Formula & Space group & Case & Functional & Formation energy [eV] \\
\hline
tetragonal TiRhPd$_2$ & P4/mmm, #123 & neutral rhodium monovacancy, rhodium chemical potential at its upper limit & ML-r2SCAN meta-GGA & 1.8 \\
monoclinic Ag$_2$MgMnO$_4$ & Pc, #7 & neutral oxygen monovacancy, oxygen chemical potential at its upper limit & ML-HSE06 hybrid DFT & 2.5 \\
rhombohedral Am$_6$HfO$_{12}$ & R$\bar{3}$, #148 & neutral oxygen monovacancy, oxygen chemical potential at its upper limit & ML-r2SCAN meta-GGA & 3.9 \\
rhombohedral K$_2$GeWO$_6$ & R3, #146 & neutral oxygen monovacancy, oxygen chemical potential at its upper limit & ML-HSE06 hybrid DFT & 4.1 \\
LaScV & I4/mmm & neutral La vacancy, La-rich & ML-r2SCAN meta-GGA & 2.0 \\
cubic ordered AlSb$_{0.75}$P$_{0.25}$ & P$\bar{4}$3m, #215 & neutral aluminum monovacancy, aluminum chemical potential at its upper limit & ML-r2SCAN+rVV10 & 3.3 \\
trigonal ScCrN$_2$ & P$\bar{3}$m1, #164 & neutral nitrogen monovacancy, nitrogen chemical potential at its upper limit & ML-r2SCAN meta-GGA & 3.0 \\
orthorhombic NaMgFe$_4$V$_6$O$_{16}$ & C222$_1$, #20 & neutral oxygen monovacancy, oxygen chemical potential at its upper limit & ML-r2SCAN meta-GGA & 4.9 \\
cubic Ga$_3$CuC & Pm$\bar{3}$m, #221 & neutral copper monovacancy, copper chemical potential at its upper limit & ML-r2SCAN meta-GGA & 0.5 \\
monoclinic gallium orthotantalate & P2/c, #13 & neutral gallium monovacancy, gallium chemical potential at its upper limit & ML-r2SCAN meta-GGA & 10.0 \\
hexagonal Nb$_4$AuGaC$_2$ & P$\bar{6}$m2, #187 & neutral gold monovacancy, gold chemical potential at its upper limit & ML-r2SCAN meta-GGA & 1.6 \\
monoclinic NaAgAl$_2$S$_4$ & Pc, #7 & neutral aluminum monovacancy, aluminum chemical potential at its upper limit & ML-r2SCAN+rVV10 & 6.2 \\